Ba$_{10}$BiCo$_{9}$O$_{26}$ (I-4m2) by ML-r2SCAN+U -> hole mass 10 m_e
BeS$_{2}$Zn (I-42d) by ML-r²SCAN -> hole mass 0.8 m_e
AlCs$_{3}$Na$_{2}$P$_{30}$Sb$_{2}$ (P6$_{3}$/mcm) by ML-r2SCAN+rVV10 -> hole mass 3.2 m_e
Hf$_{2}$K$_{2}$O$_{5}$ (Pnna) by ML-r²SCAN -> hole mass 6 m_e
Fe$_{2}$O$_{7}$Rb$_{2}$Sb$_{2}$ (R-3m) by ML-r²SCAN -> hole mass 8 m_e
O6BiP3 (P21/m) by ML-r2SCAN+rVV10 -> hole mass 1.5 m_e
Na2AlGaC4O12 (Cm) by ML-r²SCAN -> hole mass 6 m_e
AsGaSrTe (Cmc2$_{1}$) by ML-r²SCAN -> hole mass 0.5 m_e
ordered Na$_{0.75}$Li$_{2.25}$Cl$_{7}$ (P-1) by ML-r2SCAN+rVV10 -> hole mass 5 m_e
Ag3AuTe2 (I4_132) by ML-r²SCAN -> hole mass 0.7 m_e
CeO$_{4}$Th (R-3m) by ML-r²SCAN -> hole mass 1.8 m_e
F$_{32}$MgNi$_{3}$Y$_{8}$ (C2/m) by ML-r2SCAN+U -> hole mass 28 m_e
Al$_{6}$GeP$_{8}$Zn (Cm) by ML-r²SCAN -> hole mass 0.6 m_e
ordered NaMg$_{1.5}$Cd$_{0.5}$TlTe$_{4}$ (P-4m2) by ML-r2SCAN+rVV10 -> hole mass 0.8 m_e
S$_{6}$ScSr$_{2}$Ta (Pbcn) by ML-HSE06 with spin-orbit coupling where it matters, averaged at 300 K, over all directions -> mean hole mass in HSE06 1.0 mₑ
BaInO$_{5}$Ta (C2/c) by ML-r²SCAN -> hole mass 3.1 m_e
CuN$_{3}$·H$_{2}$S (P6$_{3}$/mcm) by ML-r²SCAN -> hole mass 1.6 m_e
H$_{10}$I$_{6}$Li$_{10}$N$_{2}$Ti (Ibam) by ML-r2SCAN+rVV10 -> hole mass 5 m_e
Ba$_{3}$Cu$_{2}$O$_{14}$Si$_{3}$Y$_{2}$ (I-4) by ML-r²SCAN -> hole mass 9 m_e
K$_{3}$La$_{2}$PuS$_{6}$ (C2/m) by ML-r2SCAN+rVV10 -> hole mass 19 m_e
Cl$_{6}$CoMg$_{2}$ (P-31m) by ML-r2SCAN+U+rVV10 -> hole mass 4 m_e
ordered HfI$_{1.2}$Br$_{0.8}$ (Cmc2$_{1}$) by ML-r2SCAN+rVV10 -> hole mass 1.4 m_e
Ba3MgNp2N6 (C2/m) by ML-r²SCAN -> hole mass 4 m_e
Tl3BiI4Cl2 (C2) by ML-r2SCAN+rVV10 -> hole mass 0.9 m_e